GaHfLa3S5O3 (space group No. 2) was studied in ML-r2SCAN shifted to the HSE06 gap, where its predicted onset energy in excess of the band gap E_g equals 0.49 eV.
Within ML-r2SCAN+rVV10 shifted to the HSE06 gap, TiK2I2Br4 (space group No. 12) is found to have a predicted onset energy in excess of the band gap E_g of 0.13 eV.
Nd3CaO4Se2Br (space group No. 38) was studied in ML-r2SCAN+rVV10 shifted to the HSE06 gap (remark: 4f levels left out), where its predicted onset energy in excess of the band gap E_g equals 0.42 eV.
Within ML-r2SCAN+rVV10 shifted to the HSE06 gap, C10H16Li4Cl2O10 (space group No. 166) is found to have a predicted onset energy in excess of the band gap E_g of 0.11 eV.
Within ML-r2SCAN+U shifted to the HSE06 gap, Y2NiSiO6 (space group I-42d) is found to have a predicted onset energy in excess of the band gap E_g of 0.17 eV.
Within ML-r2SCAN+U shifted to the HSE06 gap, OsCr2CsO6 (space group No. 63) is found to have a predicted onset energy in excess of the band gap E_g of 0.08 eV.
Within ML-r2SCAN shifted to the HSE06 gap, Be2Y2SiO7 (space group No. 113) is found to have a predicted onset energy in excess of the band gap E_g of 0.17 eV.
Within ML-r2SCAN+rVV10 shifted to the HSE06 gap, PdRb2Cl3F (space group No. 38) is found to have a predicted onset energy in excess of the band gap E_g of 1.12 eV.
Within ML-r2SCAN shifted to the HSE06 gap, Li3GaPoO5 (space group Pna21) is found to have a predicted onset energy in excess of the band gap E_g of 0.08 eV.
C11H14N2O (space group C2/c) was studied in ML-r2SCAN+rVV10 shifted to the HSE06 gap, where its predicted onset energy in excess of the band gap E_g equals 0.07 eV.
Within ML-r2SCAN+rVV10 shifted to the HSE06 gap, C18H18P2O (space group No. 143) is found to have a predicted onset energy in excess of the band gap E_g of 0.05 eV.
RbMgScF6 (space group Imma) was studied in ML-r2SCAN shifted to the HSE06 gap, where its predicted onset energy in excess of the band gap E_g equals 0.17 eV.
Na2MnF6 (space group P21/c) was studied in ML-r2SCAN shifted to the HSE06 gap, where its predicted onset energy in excess of the band gap E_g equals 0.11 eV.
Within ML-r2SCAN shifted to the HSE06 gap, V4InSn2SbRh4 (space group No. 115) is found to have a predicted onset energy in excess of the band gap E_g of 0.30 eV.
Within ML-r2SCAN shifted to the HSE06 gap, Sb7As7H10C10O30 (space group C2/m) is found to have a predicted onset energy in excess of the band gap E_g of 0.16 eV.
NbRbSe3 (space group No. 4) was studied in ML-r2SCAN shifted to the HSE06 gap, where its predicted onset energy in excess of the band gap E_g equals 0.11 eV.